Learned estimates of DFT results for possibly hypothetical materials:

ML-r²SCAN+rVV10 run on Ba4Sr2Al3Ge3Sb3 (#2) finished: hole mass = 0.6 m_e